Estimated by a model fitted to DFT

Within ML-estimated r2SCAN+rVV10, the Nb2AlC(0001)/ZrOS(110) interface (remark: this method failed a lab check: work of separation) is found to have an interface separation energy of 2.61 J/m2.

the α-W(110)/CoB(210) interface was studied in ML-estimated r2SCAN+rVV10, where its interface separation energy equals 5.32 J/m2.

Im-3m Ta(110) on P63/mmc YSF(0001) was studied in ML-estimated r2SCAN+rVV10 (remark: this method failed a lab check: work of separation), where its interface separation energy equals 1.07 J/m2.

the K2Te(111)/LaGaO3(110) interface was studied in ML-estimated r2SCAN+rVV10, where its interface separation energy equals 0.67 J/m2.

Within ML-estimated r2SCAN+rVV10, the Ti6O(10-10)/Ni3Si(100) interface is found to have an interface separation energy of 5.12 J/m2.

Within ML-estimated r2SCAN+rVV10, the Sm(0001)/ThSe(100) interface is found to have an interface separation energy of 1.59 J/m2.

Fm-3m ScS(100) on Fm-3m HfC(100) was studied in ML-estimated r2SCAN+rVV10, where its interface separation energy equals 1.05 J/m2.

Within ML-estimated r2SCAN+rVV10, RuAl(110) on a LiF(001) substrate (remark: this method failed a lab check: a work of adhesion's change between two substrates) is found to have a work of interfacial separation per unit area of 0.35 J/m2.

the Ti2AlN(0001)/YPt2(111) interface was studied in ML-estimated r2SCAN+rVV10, where its interface separation energy equals 4.77 J/m2.

Within ML-estimated r2SCAN+rVV10, the cubic CdSe(110)/hexagonal CuAlO2(10-10) interface is found to have an interface separation energy of 0.32 J/m2.

the Ta5Ge3(110)/tetragonal MoO2(001) interface was studied in ML-estimated r2SCAN+rVV10, where its interface separation energy equals 2.98 J/m2.

Within ML-estimated r2SCAN+rVV10, the HfSi(110)/PrPt2(100) interface is found to have an interface separation energy of 3.24 J/m2.

Within ML-estimated r2SCAN+rVV10, the BaCu2S2(100)/4H SiC(10-10) interface is found to have an interface separation energy of 2.51 J/m2.

Within ML-estimated r2SCAN+rVV10, the WN(10-10)/SnO2(101) interface (remark: this method failed a lab check: work of separation) is found to have an interface separation energy of 1.69 J/m2.

Within ML-estimated r2SCAN+rVV10, the CoGa3(001)/Si(100) interface (remark: this method failed a lab check: work of separation) is found to have an interface separation energy of 2.53 J/m2.

the Co2Si(001)/Nb(110) interface was studied in ML-estimated r2SCAN+rVV10, where its interface separation energy equals 4.45 J/m2.

Pt3Sn(111) on a Ni2Si(101) substrate was studied in ML-estimated r2SCAN+rVV10 (remark: this method has passed no lab check, and failed one on pairs that react), where its work of interfacial separation per unit area equals 3.36 J/m2.

Within ML-estimated r2SCAN+rVV10, P-3m1 PtSe2(0001) on P63mc ZnS(0001)B (remark: this method failed a lab check: work of separation) is found to have an interface separation energy of 0.31 J/m2.

the NbB2(10-11)/Ti(0001) interface was studied in ML-estimated r2SCAN+rVV10, where its interface separation energy equals 4.38 J/m2.

Within ML-estimated r2SCAN+rVV10, the Zr3Te(110)/MgPd(110) interface is found to have an interface separation energy of 2.82 J/m2.

the As(0001)/cubic BN(110) interface was studied in ML-estimated r2SCAN+rVV10 (remark: this method failed a lab check: work of separation), where its interface separation energy equals 0.3 J/m2.

the Pt(111)/YP(100) interface was studied in ML-estimated r2SCAN+rVV10, where its interface separation energy equals 2.8 J/m2.

Within ML-estimated r2SCAN+rVV10, the TmTl(110)/ScNbO4(010) interface (remark: this method failed a lab check: work of separation) is found to have an interface separation energy of 1.64 J/m2.

Within ML-estimated r2SCAN+rVV10, the hexagonal MoS2(0001)/Li3P(10-10) interface is found to have an interface separation energy of 0.33 J/m2.

the Ni(111)/As2Se3(010) interface was studied in ML-estimated r2SCAN+rVV10 (remark: this method failed a lab check: work of separation), where its interface separation energy equals 1.9 J/m2.

Within ML-estimated r2SCAN+rVV10, the RbI(100)/hexagonal CdSe(11-20) interface is found to have an interface separation energy of 0.32 J/m2.

Within ML-estimated r2SCAN+rVV10, the ScAl3(100)/CdZnTe2(001) [zincblende (100)] interface (remark: this method failed a lab check: work of separation) is found to have an interface separation energy of 0.9 J/m2.

Within ML-estimated r2SCAN+rVV10, the Zn(10-10)/La10Si8O3(10-10) interface is found to have an interface separation energy of 1.78 J/m2.

the Ta(110)/SrRuO3(100) interface was studied in ML-estimated r2SCAN+rVV10, where its interface separation energy equals 3.57 J/m2.

Within ML-estimated r2SCAN+rVV10, P21/m NbSe3(10-1) on C2/m As2Te3(100) (remark: this method failed a lab check: work of separation) is found to have an interface separation energy of 0.2 J/m2.

Within ML-estimated r2SCAN+rVV10, P213 CoSi(110) on Pm-3m FeNi3(110) is found to have an interface separation energy of 4.67 J/m2.

I-42d CuBS2(101) on I-43d Bi4Si3O12(110) was studied in ML-estimated r2SCAN+rVV10, where its interface separation energy equals 0.88 J/m2.